These calculated values have been blurred a little, so none is exact

ZnO (space group P63mc), Ga migration by the vacancy mechanism, wurtzite, on Zn's site, paired with a vacancy of Zn, charge -1 by approximate r2SCAN -> migration barrier (within the (0 0 1) plane) 1.44 eV
CaF2 (space group Fm-3m), La_int(+3), fluorite-type by approximate HSE06 -> migration barrier (in all three dimensions) 3.01 eV
rock-salt TaC, Co substituting Ta and migrating via a Ta vacancy by approximate r2SCAN (remark: The search reached its limit of time before it had tried every likely hop, so a lower path is likelier than usual; The lowest form has the vacancy as far from the guest as the definition allows, so they may repel, and be kept together only by the definition) -> long-range migration barrier (in all three dimensions) 4.06 eV
anatase TiO2, S on interstitial sites, q = +2 by approximate r2SCAN -> migration enthalpy (in all three dimensions) 0.71 eV
ZnTe (space group F-43m), Se_Te + V_Te complex, q = +2, zinc-blende by approximate r2SCAN -> migration barrier (in all three dimensions) 2.12 eV
wurtzite AlN, Ge(i) [0] by approximate HSE06 -> migration enthalpy (within the (0 0 1) plane) 0.94 eV
silicon, As_int, q = -1 by approximate r2SCAN -> migration enthalpy (in all three dimensions) 0.64 eV
La2O3 (space group P-3m1), mobile interstitial K with charge +1, hexagonal by approximate r2SCAN -> activation energy for migration (within the (0 0 1) plane) 1.28 eV
fcc Cu, Al(Cu) diffusing via V(Cu) by approximate r2SCAN -> long-range migration barrier (in all three dimensions) 0.62 eV
CdTe (space group F-43m), -1 state of interstitially diffusing Br, zinc-blende by approximate r2SCAN -> hopping barrier for long-range diffusion (in all three dimensions) 0.73 eV
MgO (space group Fm-3m), migration of interstitial Al, rock-salt, charge +1 by approximate HSE06 -> energy barrier for diffusion (excluding formation) (in all three dimensions) 1.74 eV
GeO2, Li_i(+1), rutile by approximate r2SCAN -> energy barrier for diffusion (excluding formation) (along [0 0 1]) 0.12 eV